Machine-learning estimates, not calculations

NbRu(110) on top of Y<sub>3</sub>GaO<sub>6</sub>(110) by ML-r2SCAN+rVV10 (remark: this method failed a lab check: work of separation) -> W<sub>sep</sub> 1.85 J/m2
Li(110) on top of CuBS<sub>2</sub>(110) by ML-r2SCAN+rVV10 (remark: this method failed a lab check: work of separation) -> W<sub>sep</sub> 1.36 J/m2
YbIn(111) on top of V<sub>5</sub>Si<sub>3</sub>(101) by ML-r2SCAN+rVV10 -> W<sub>sep</sub> 2.89 J/m2
Y<sub>3</sub>TaO<sub>7</sub>(100) on top of cubic CdS(110) by ML-r2SCAN+rVV10 -> W<sub>sep</sub> 0.86 J/m2
Fm-3m ScB12(100) on P63/mmc Mg(10-10) by ML-r2SCAN+rVV10 -> W<sub>sep</sub> 2.69 J/m2
LuRh<sub>2</sub>(111) on top of CoB(001) by ML-r2SCAN+rVV10 -> W<sub>sep</sub> 4.54 J/m2
BaMoO<sub>3</sub>(100) on top of Bi<sub>2</sub>TeO<sub>5</sub>(100) by ML-r2SCAN+rVV10 (remark: this method failed a lab check: work of separation) -> W<sub>sep</sub> 1.36 J/m2
PtTe<sub>2</sub>(0001) on top of CuAl<sub>2</sub>(110) by ML-r2SCAN+rVV10 -> W<sub>sep</sub> 0.86 J/m2
CdTe(110) on top of BaO(100) by ML-r2SCAN+rVV10 -> W<sub>sep</sub> 0.43 J/m2
monoclinic MoO<sub>2</sub>(010) on top of ThOSe(001) by ML-r2SCAN+rVV10 (remark: this method failed a lab check: work of separation) -> W<sub>sep</sub> 0.33 J/m2
interface between CuZn(110) and LaOBr(001) by ML-r2SCAN+rVV10 (remark: this method failed a lab check: a work of adhesion's change between two substrates) -> W<sub>sep</sub> 0.27 J/m2
Pm-3m YZn(111) on R-3m PdCoO2(01-12) by ML-r2SCAN+rVV10 -> W<sub>sep</sub> 2.98 J/m2
Pm-3m TmAu(110) on P4/mmm TiAl(110) by ML-r2SCAN+rVV10 -> W<sub>sep</sub> 2.38 J/m2
CuAl<sub>2</sub>(101) on top of YPtSb(110) by ML-r2SCAN+rVV10 (remark: this method failed a lab check: work of separation) -> W<sub>sep</sub> 2.04 J/m2
AuSn(0001) on top of CuAu<sub>3</sub>(111) by ML-r2SCAN+rVV10 -> W<sub>sep</sub> 1.98 J/m2
BiSe<sub>2</sub>(100) on top of MgO(100) by ML-r2SCAN+rVV10 -> W<sub>sep</sub> 0.42 J/m2
Sn(101) on top of XeF<sub>2</sub>(101) by ML-r2SCAN+rVV10 (remark: this method failed a lab check: work of separation) -> W<sub>sep</sub> 1.76 J/m2
Pm-3n V3Ge(110) on P63/mmc Co(10-10) by ML-r2SCAN+rVV10 -> W<sub>sep</sub> 4.64 J/m2
Fm-3m Ac(111) on P6/mmm YGa2(0001) by ML-r2SCAN+rVV10 -> W<sub>sep</sub> 2.82 J/m2
NiSb(10-11) on top of Ga<sub>2</sub>Se<sub>3</sub>(010) by ML-r2SCAN+rVV10 (remark: this method failed a lab check: work of separation) -> W<sub>sep</sub> 1.2 J/m2
La(001) on Na2O(111) (antifluorite structure) by ML-r2SCAN+rVV10 (remark: this method failed a lab check: a work of adhesion's change between two substrates) -> W<sub>sep</sub> 0.95 J/m2
I4/mmm ZrAl3(001) on Im-3m V(100) by ML-r2SCAN+rVV10 -> W<sub>sep</sub> 3.73 J/m2
ZnSb<sub>2</sub>O<sub>6</sub>(100) on top of LaOCl(001) by ML-r2SCAN+rVV10 -> W<sub>sep</sub> 0.33 J/m2
Y<sub>2</sub>C<sub>3</sub>(100) on top of Fe<sub>3</sub>Al(100) by ML-r2SCAN+rVV10 -> W<sub>sep</sub> 3.21 J/m2